{"compound": "triclinic Sr5Ge3O11", "space_group": "No. 2", "method": "ML-r²SCAN", "mean lattice thermal conductivity with one isotope of each element at 300 K by the Boltzmann equation in r2SCAN [W/(m K)]": 1.2}
{"compound": "CrO2Cl2", "space_group": "P21", "system": "at 300 K", "method": "ML-r2SCAN+U", "isotopically pure lattice thermal conductivity [W/(m K)]": 0.8}
{"compound": "triclinic CsMgIn2P2O9", "space_group": "No. 2", "system": "at 300 K", "method": "ML-r²SCAN", "isotopically pure lattice thermal conductivity [W/(m K)]": 1.5}
{"compound": "SrSi4Ge3O7", "space_group": "I4/m", "method": "ML-r²SCAN", "mean lattice thermal conductivity with one isotope of each element at 300 K by the Boltzmann equation in r2SCAN [W/(m K)]": 2.5}
{"compound": "orthorhombic YAgHfS4", "space_group": "No. 74", "system": "at 300 K", "method": "ML-r2SCAN+rVV10", "isotopically pure lattice thermal conductivity [W/(m K)]": 2.0}
{"compound": "monoclinic Li2MgSiS4", "space_group": "No. 7", "system": "temperature: 300", "method": "ML-r²SCAN", "mean lattice thermal conductivity with one isotope of each element at 300 K by the Boltzmann equation in r2SCAN [W/(m K)]": 8}
{"compound": "triclinic RbPbAsO4", "space_group": "No. 1", "system": "at 300 K", "method": "ML-r²SCAN", "isotopically pure lattice thermal conductivity [W/(m K)]": 0.7}
{"compound": "monoclinic Bi7O5F11", "space_group": "No. 5", "system": "at 300 K", "method": "ML-r²SCAN", "isotopically pure lattice thermal conductivity [W/(m K)]": 1.0}
{"compound": "PrEuTiO4", "space_group": "Cc", "system": "at 300 K", "method": "ML-r2SCAN+U", "isotopically pure lattice thermal conductivity [W/(m K)]": 4}
{"compound": "orthorhombic H2SnO3", "space_group": "No. 62", "system": "at 300 K", "method": "ML-r²SCAN", "isotopically pure lattice thermal conductivity [W/(m K)]": 11}
{"compound": "tetragonal GeCrSnO6", "space_group": "No. 102", "system": "at 300 K", "method": "ML-r²SCAN", "isotopically pure lattice thermal conductivity [W/(m K)]": 15}
{"compound": "Sr2ScAlO5", "space_group": "C2/m", "system": "at 300 K", "method": "ML-r²SCAN", "isotopically pure lattice thermal conductivity [W/(m K)]": 3}
{"compound": "monoclinic RuRh(SO4)2", "space_group": "No. 12", "method": "ML-r²SCAN", "mean lattice thermal conductivity with one isotope of each element at 300 K by the Boltzmann equation in r2SCAN [W/(m K)]": 8}
{"compound": "tetragonal Hf3SiGe2O12", "space_group": "No. 96", "system": "at 300 K", "method": "ML-r²SCAN", "isotopically pure lattice thermal conductivity [W/(m K)]": 6}
{"compound": "orthorhombic cobalt(II) aluminate", "space_group": "No. 74", "system": "at 300 K", "method": "ML-r2SCAN+U", "isotopically pure lattice thermal conductivity [W/(m K)]": 33}
{"compound": "AuSbTe2", "space_group": "P41212", "system": "at 300 K", "method": "ML-r²SCAN", "isotopically pure lattice thermal conductivity [W/(m K)]": 0.6}
{"compound": "monoclinic La5AlSi2O13", "space_group": "No. 6", "system": "at 300 K", "method": "ML-r²SCAN", "isotopically pure lattice thermal conductivity [W/(m K)]": 1.6}
{"compound": "rhombohedral LiCu3Re6Te3S8", "space_group": "No. 167", "system": "at 300 K", "method": "ML-r²SCAN", "isotopically pure lattice thermal conductivity [W/(m K)]": 1.1}
{"compound": "monoclinic AgLaO2", "space_group": "No. 14", "system": "at 300 K", "method": "ML-r²SCAN", "isotopically pure lattice thermal conductivity [W/(m K)]": 2.3}
{"compound": "orthorhombic C7H6CuN4", "space_group": "No. 63", "system": "at 300 K", "method": "ML-r²SCAN", "isotopically pure lattice thermal conductivity [W/(m K)]": 2.0}
{"compound": "trigonal LiNdTe2", "space_group": "No. 147", "system": "at 300 K", "method": "ML-r2SCAN+rVV10", "isotopically pure lattice thermal conductivity [W/(m K)]": 2.1}
{"compound": "trigonal Sr3Cu2Cd2P4", "space_group": "No. 164", "system": "at 300 K", "method": "ML-r²SCAN", "isotopically pure lattice thermal conductivity [W/(m K)]": 4}
{"compound": "trigonal Bi15Mg32AsO72", "space_group": "No. 143", "system": "temperature: 300", "method": "ML-r²SCAN", "mean lattice thermal conductivity with one isotope of each element at 300 K by the Boltzmann equation in r2SCAN [W/(m K)]": 5}
{"compound": "tetragonal CuMg2AlSe4", "space_group": "No. 121", "system": "at 300 K", "method": "ML-r²SCAN", "isotopically pure lattice thermal conductivity [W/(m K)]": 6}